The ML-estimated bulk modulus of Al2Si0.935O4.408F1.75H0.25 takes the value 160 GPa.
The ML-estimated lattice part of the thermal conductivity of GeSbTe3 (space group R-3, #148) takes the value 0.88 W m⁻¹ K⁻¹.
The ML-estimated total thermal conductivity of BaAl4As4Se takes the value 5.2 W/m·K.
The ML-estimated band-gap energy of O8SmTmV2 takes the value 3.43 electron volts.